Rough figures, taken from calculations and perturbed at random

Within approximate HSE06, Si_i, q = +2 in zinc-blende GaAs is found to have a migration energy (in all three dimensions) of 0.8 eV.

Within approximate r2SCAN, In_Zn–V_Zn pair [-1] in ZnO (wurtzite) is found to have a migration enthalpy (within the (0 0 1) plane) of 0.86 eV.

Be migration by the interstitial mechanism in YF3 [Pnma] (orthorhombic, charge +2) was studied in approximate r2SCAN, where its hopping barrier for long-range diffusion (along [0 1 0]) equals 0.58 eV.

Within approximate HSE06, interstitial Au atoms, q = +1 in Y3Al5O12 [Ia-3d] (garnet) is found to have a hopping barrier for long-range diffusion (in all three dimensions) of 0.68 eV.